Machine-learning estimates, not calculations

{"compound": "tetragonal TiSb2 (101)/hexagonal InGaO3 (10-12) interface", "method": "estimated r2SCAN+rVV10", "remark": "this method failed a lab check: work of separation", "ideal work of separation [J/m^2]": 1.7}
{"compound": "Fm-3m LaBi(100) on F-43m BeS(110)", "method": "estimated r2SCAN+rVV10", "remark": "this method failed a lab check: work of separation", "ideal work of separation [J/m^2]": 0.4}
{"compound": "trigonal Ti2O (0001)/cubic GaAs (111)B interface", "method": "estimated r2SCAN+rVV10", "remark": "this method failed a lab check: work of separation", "ideal work of separation [J/m^2]": 3.6}
{"compound": "tetragonal SnO (001)/orthorhombic HfGeTe4 (010) interface", "method": "estimated r2SCAN+rVV10", "ideal work of separation [J/m^2]": 0.2}
{"compound": "cubic ErMg (110)/cubic GaN (110) interface", "method": "estimated r2SCAN+rVV10", "remark": "this method failed a lab check: work of separation", "ideal work of separation [J/m^2]": 2.9}
{"compound": "hexagonal FeSn (0001)/hexagonal BeO (0001)A interface", "method": "estimated r2SCAN+rVV10", "remark": "this method failed a lab check: work of separation", "ideal work of separation [J/m^2]": 2.8}
{"compound": "tetragonal WB (112)/hexagonal PtSb (10-11) interface", "method": "estimated r2SCAN+rVV10", "ideal work of separation [J/m^2]": 2.7}
{"compound": "Fm-3m GeTe(110) on P63/mmc YCuO2(11-20)", "method": "estimated r2SCAN+rVV10", "ideal work of separation [J/m^2]": 0.8}
{"compound": "hexagonal LaCu2 (0001)/tetragonal CuAl2 (110) interface", "method": "estimated r2SCAN+rVV10", "ideal work of separation [J/m^2]": 2.7}
{"compound": "F-43m InAs(110) on C2/m BiS2(10-1)", "method": "estimated r2SCAN+rVV10", "ideal work of separation [J/m^2]": 0.6}
{"compound": "Cr (110)/Si-ended CoSi (111)", "method": "estimated r2SCAN+rVV10", "remark": "this method has passed no lab check, and failed one on pairs that react", "ideal work of separation [J/m^2]": 3.9}
{"compound": "I4/mmm In(001) on P2/c MgWO4(010)", "method": "estimated r2SCAN+rVV10", "remark": "this method failed a lab check: work of separation", "ideal work of separation [J/m^2]": 0.3}